Surrogate-model predictions

[estimated HSE06] wurtzite GaN, Ga on N's site next to a vacancy of Ga: binding energy (positive if they attract) (Ga_N(+2) + v_Ga(+1) → Ga_N–v_Ga(+3)) = 7.39 eV
[ML-estimated HSE06] zinc-blende GaSb, Cl_i interstitial paired with a H interstitial: equilibrium binding energy at mid-gap = 0.78 eV
[ML-predicted HSE06] HfO2, interstitially diffusing Ni carrying total charge +1, polar orthorhombic: long-range migration barrier = 1.73 eV
[estimated r2SCAN] SiC (space group P63mc), vacancy-assisted Ti on Si sites (with V_Si) in charge state -4, 4H: migration barrier = 3.53 eV
[ML-HSE06] bulk 2H-MoS2, first-neighbour pair formed by a single C atom replacing S and a single Si atom replacing S: binding energy (positive if they attract) (Fermi level at mid-gap) = 1.32 eV
[estimated HSE06] sapphire (Al2O3), Na interstitial immediately neighbouring one Y atom in place of a host Al atom (remark: shallow levels aren't counted): location of ε(+1/-1) above the valence band edge = 7.31 eV
[ML-estimated HSE06] zinc-blende AlAs, interstitially diffusing O [-2]: hopping barrier for long-range diffusion = 2.17 eV
[surrogate HSE06] β-Ga2O3, Mo on Ga's site next to interstitial Cl (remark: shallow levels aren't counted): location of ε(+3/+2) above the valence band edge = 1.49 eV
[surrogate HSE06] Hf0.5Zr0.5O2 in hafnia's polar orthorhombic form, with Hf and Zr in alternate (001) planes, nearest-neighbour pair of a single O interstitial and the Ca_Hf substitutional defect: binding energy for E_F pinned at the host's own trapped hole's level = 1.3 eV
[ML-estimated HSE06] zinc-blende GaAs (space group F-43m), Fe on Ga's site next to Mn on Ga's site: complex binding energy, Fe_Ga(0) + Mn_Ga(-1) → Fe_Ga–Mn_Ga(-1) = 0.21 eV
[ML-predicted DFT-HSE06] wurtzite aluminium nitride, interstitial vanadium atom next to a S-on-N substitution: binding energy of the complex (S_N^× + vanadium_i′ → (S_N-vanadium_i)′, positive if bound) = 0.88 eV
[ML-predicted HSE06] zinc-blende GaP (space group F-43m), Al_Ga-Ba_Ga complex: neutral binding energy = 0.2 eV